Estimates, from a fitted model

For each compound: ML-estimated formation energy [eV atom⁻¹]; ML-estimated θ_D [kelvins]; ML-estimated bulk modulus [GPa]; ML-estimated melting temperature [K]; ML-estimated thermal conductivity κ [W/(m K)]
CoB₂₅O₃₉ -2.60 656 62 986 7.7
scandium(II) oxide -3.18 666 170 2720 36.9
TmPS₄ -1.18 261 44 1261 2.11
Os₀.₀₉₇V₀.₈₇₃Sb₂ -0.16 260 90 1290 1.98
AlBrO [Pmmn, #59] -2.54 340 42 1180 6.0
AlFO₄SiSr -3.55 596 120 1827 3.53
CaFe2 0.06 329 78 1293 15.1
ZrN₀.₇₉₂C₀.₀₀₈ -1.76 533 210 2709 19.2
Mg₂Ca₂P₂O -1.73 497 72 1748 2.93
Mn₄Si -0.21 485 140 1490 7.9
Hf₆Cl₂O₁₁ [Cmcm, #63] -3.63 378 140 2446 5.1
Ga₂Re₂Bi₆O₁₉ -1.54 276 73 1162 1.21
Ce₃Ga [Pm3̄m, #221] -0.39 166 37 1073 4.78
Sr₄Zr₁₂O₂₇ -3.74 547 160 2498 2.49
NaNi₇ 0.01 407 140 1476 53
KAg₉Te₅ [R3̄c, #167] -0.23 137 44 1082 0.220
BaLa2Si3O10 -3.50 417 90 1818 1.84
Y₂Co₃C₆N₁₂ -0.28 421 90 1215 4.45
ScAl₅ -0.33 514 80 1294 56
ErMnSn [Pnma, #62] -0.51 254 76 1578 2.27
V₂Se -0.57 389 110 1892 6.9
Cs₂Cr₄S₁₃ [P2₁/c, #14] -0.81 231 23 1114 1.68
Ti0.9V0.1N2 -1.08 764 250 1857 14.9
CoS₆O₁₃ [R3̄, #148] -1.20 291 22 512 2.37